Surrogate-model predictions

[surrogate r2SCAN+rVV10] P63/mmc Be(0001) on Pnma TcP3(100) (remark: this method failed a lab check: work of separation): work of separation = 2.51 J/m²
[surrogate r2SCAN+rVV10] hexagonal Zr(10-10) grown on orthorhombic ZrPtGe(001): work of separation = 3.87 J/m²
[surrogate r2SCAN+rVV10] cubic FeNi3(110) grown on cubic Co2FeAl(111): work of separation = 5.32 J/m²
[surrogate r2SCAN+rVV10] Pm-3n Nb3Te(100) on P42/n Hf3Ge(110): work of separation = 4.09 J/m²
[surrogate r2SCAN+rVV10] orthorhombic SrN6(001) grown on rhombohedral CuGaO2(01-12): work of separation = 0.76 J/m²
[surrogate r2SCAN+rVV10] rhombohedral Ba2BiSbO6(11-20) grown on orthorhombic LaYO3(001): work of separation = 2.26 J/m²
[surrogate r2SCAN+rVV10] cubic CdS(110) grown on orthorhombic PbCl2(100): work of separation = 0.41 J/m²
[surrogate r2SCAN+rVV10] cubic BaZrO3(110) grown on tetragonal BaHfN2(001): work of separation = 0.61 J/m²
[surrogate r2SCAN+rVV10] VN(110)–Zr(0001) interface (remark: this method has passed no lab check, and failed one on pairs that react): work of separation = 4.79 J/m²
[surrogate r2SCAN+rVV10] Pm-3n Nb3Ge(100) on Fm-3m Rh(100): work of separation = 5.65 J/m²
[surrogate r2SCAN+rVV10] cubic V3Ge(110) grown on hexagonal NbGe2(10-10): work of separation = 4.98 J/m²
[surrogate r2SCAN+rVV10] orthorhombic Co2Si(001) grown on tetragonal TeO2(100) (remark: this method failed a lab check: work of separation): work of separation = 2.41 J/m²
[surrogate r2SCAN+rVV10] WO3(010)–Mo(110) interface (remark: this method failed a lab check: a work of adhesion's change between two substrates): work of separation = 1.95 J/m²
[surrogate r2SCAN+rVV10] cubic NbO(100) grown on hexagonal YCu5(0001): work of separation = 3.19 J/m²
[surrogate r2SCAN+rVV10] cubic SrO(100) grown on tetragonal AgYTe2(001): work of separation = 0.71 J/m²
[surrogate r2SCAN+rVV10] rhombohedral KPrO2(10-14) grown on trigonal ZrS2(0001): work of separation = 0.67 J/m²